Approximate values from a learned model for materials that may not exist (not calculations)

formula; space group; system; functional; result
tetragonal SrEu4Se5 (120); I4/m, #87; -; ML-r²SCAN+rVV10; surface formation energy 0.68 J/m²
SrMg2Zn2; I4/mmm; neutral Sr vacancy, Sr-rich; ML-r2SCAN meta-GGA; formation energy E_f 2.69 eV
BaTaNbO6; R3; -; ML-r²SCAN0; estimated bandgap 6.74 eV
Ru(10-11)/1L Bi2Se3 contact; -; -; ML-r²SCAN+rVV10; unrelaxed work of separation W_sep 4.14 J/m²